## Fe2Mn2O7 in Fd-3m
ML-r2SCAN+U results
elastic shear modulus: 115 GPa

## niobium in iridium at 450 K
ML-r2SCAN results
free energy of grain boundary segregation: -0.36 eV